# Approximate values from a learned model (not calculations)

tetragonal Cd1 Ga1 S4 Si1 Tl1 (space group I-4, #82), vacancy on the sulfur sublattice (V_S) | ML-HSE (remark: further charges may be stable) | (0/-) defect level above the top of the valence band: 1.79 eV
triclinic Be6 Cd27 S35 Tl2 (space group P1, #1) | ML-r2SCANh | predicted E_gap: 1.11 eV
tetragonal Co2 Cu1 F4 O2 (space group P42/mnm, #136) | ML-r2SCAN+U+rVV10 | modulus of elasticity in shear: 47.6 GPa
monoclinic Co8 Ga7 O16 Rh1 (space group C2/m, #12) | ML-r2SCANh | formation energy from the elements: -1.52 eV/atom